Estimated by a model fitted to DFT

θ-alumina, tantalum hopping between interstitial positions, 1+ charge state
functional: surrogate r²SCAN
migration barrier: 0.83 eV

cadmium telluride, palladium hopping between interstitial positions, neutral charge state
functional: ML-r²SCAN
migration barrier: 0.47 eV

monoclinic hafnium oxide, palladium hopping between interstitial positions, 1+ charge state
functional: ML-r²SCAN
migration barrier: 2.87 eV

gallium arsenide, vacancy-mediated strontium diffusion on the gallium sublattice, 4- charge state
functional: estimated HSE
migration barrier: 2.4 eV

silicon, zirconium hopping between interstitial positions, neutral charge state
functional: estimated r²SCAN
migration barrier: 2.2 eV

ZnS in F-43m, Li migration by the vacancy mechanism, zinc-blende, on Zn's site, paired with a vacancy of Zn, charge -3
functional: ML-HSE
migration barrier: 1.14 eV

C54 titanium disilicide, vacancy-mediated tellurium diffusion on the silicon sublattice
functional: ML-estimated r²SCAN
migration barrier: 1.15 eV

bulk 2H-molybdenum disulfide, antimony hopping between interstitial positions, 1+ charge state
functional: ML-estimated HSE
migration barrier: 1.02 eV

zircon-type hafnium silicate, vacancy-mediated tellurium diffusion on the oxygen sublattice, 2+ charge state
functional: surrogate HSE
migration barrier: 3.46 eV

aluminum arsenide, vacancy-mediated oxygen diffusion on the arsenic sublattice, 2+ charge state
functional: surrogate HSE
migration barrier: 2.51 eV

Y2O3 in Ia-3, Si migration by the interstitial mechanism, bixbyite, charge +2
functional: surrogate r²SCAN
migration barrier: 1.72 eV

SiC in F-43m, Hf migration by the vacancy mechanism, 3C, on Si's site, paired with a vacancy of Si, charge 0
functional: estimated r²SCAN
migration barrier: 5.25 eV

Si2N2O in Cmc21, Co migration by the interstitial mechanism, orthorhombic, charge +3
functional: ML-r²SCAN
migration barrier: 0.6 eV

ordered ferroelectric HZO, iodine hopping between interstitial positions, 1+ charge state
functional: ML-predicted r²SCAN
migration barrier: 1.1 eV

zinc oxide, arsenic hopping between interstitial positions, 1+ charge state
functional: ML-r²SCAN
migration barrier: 0.86 eV

diamond-cubic carbon, vacancy-mediated fluorine diffusion on the carbon sublattice, 1- charge state
functional: ML-estimated r²SCAN
migration barrier: 5.09 eV

GaP in F-43m, Li migration by the vacancy mechanism, zinc-blende, on Ga's site, paired with a vacancy of Ga, charge -5
functional: estimated r²SCAN
migration barrier: 1.76 eV

Si3N4 in P63/m, Hf migration by the interstitial mechanism, β-phase, charge +4
functional: ML-r²SCAN
migration barrier: 0.78 eV

Ge in Fd-3m, Mn migration by the interstitial mechanism, diamond-cubic, charge +1
functional: estimated HSE
migration barrier: 0.37 eV

magnesium oxide, carbon hopping between interstitial positions, 2- charge state
functional: estimated r²SCAN
migration barrier: 2.23 eV

ZrSiO4 in I41/amd, N migration by the interstitial mechanism, zircon-type, charge +1
functional: surrogate r²SCAN
migration barrier: 1.93 eV

gallium antimonide, titanium hopping between interstitial positions, 2+ charge state
functional: ML-estimated r²SCAN
migration barrier: 1.22 eV

rhombohedral lithium tantalate, vanadium hopping between interstitial positions, 5+ charge state
functional: ML-estimated r²SCAN
migration barrier: 2.77 eV

cuprite cuprous oxide, vanadium hopping between interstitial positions, 2+ charge state
functional: surrogate HSE
migration barrier: 0.86 eV

GeO2 in P42/mnm, Fe migration by the interstitial mechanism, rutile, charge +3
functional: surrogate HSE
migration barrier: 0.88 eV

rhombohedral yttrium oxyfluoride, gold hopping between interstitial positions, 1- charge state
functional: ML-predicted r²SCAN
migration barrier: 1.45 eV

BeO in P63mc, vanadium migration by the interstitial mechanism, wurtzite, charge +3
functional: estimated HSE
migration barrier: 1.88 eV